Task: estimate the ML-r2SCAN+rVV10 result for a film of hexagonal C(0001) on cubic ScPt3(111) (remark: this method failed a lab check).
Answer: work of separation 0.6 J/m²